Q: What does ML-r²SCAN give for Zr2AuGa8 (P4/mmm)?
A: The elastic constant (C66) is 30 GPa.

Task: estimate the ML-r²SCAN result for La3Y4Si5Ge (P4/mbm).
Answer: elastic constant (C66) 50 GPa

Task: estimate the ML-r²SCAN result for AgZrSi2O7 (P212121).
Answer: elastic constant (C66) 55 GPa

Q: What does ML-r²SCAN give for Mg4GaSn5 (P4/mmm)?
A: The elastic constant (C66) is 10 GPa.

Task: estimate the ML-r²SCAN result for Eu2Mg (Pnma).
Answer: elastic constant (C66) 15 GPa

Task: estimate the ML-r²SCAN result for Ti3CoAl (C2/m).
Answer: elastic constant (C66) 72 GPa

Task: estimate the ML-r²SCAN result for Hf5Zn2Sb (I4/mcm).
Answer: elastic constant (C66) 59 GPa

Q: What does ML-r2SCAN+rVV10 give for SrNb2O2F8 (P-1)?
A: The elastic constant (C66) is 19 GPa.

Q: What does ML-r²SCAN give for BaSr3Gd4O12 (P1)?
A: The elastic constant (C66) is 51 GPa.

Q: What does ML-r²SCAN give for ZnGa (Cmcm)?
A: The elastic constant (C66) is 19 GPa.

Task: estimate the ML-r²SCAN result for Nb3PdW (I4mm).
Answer: elastic constant (C66) 64 GPa

Q: What does ML-r2SCAN+rVV10 give for Sr10Ca5Cr2Bi3As5 (P-1)?
A: The elastic constant (C66) is 23 GPa.

Q: What does ML-r²SCAN give for Sc4RuGa3 (Pmm2)?
A: The elastic constant (C66) is 84 GPa.

Task: estimate the ML-r²SCAN result for VZnGaAl (Pmmm).
Answer: elastic constant (C66) 93 GPa

Q: What does ML-r²SCAN give for CaNi3SnIrRh (C2/m)?
A: The elastic constant (C66) is 59 GPa.

Q: What does ML-r²SCAN give for Ca9Y12Zr6O20 (P4/mmm)?
A: The elastic constant (C66) is 73 GPa.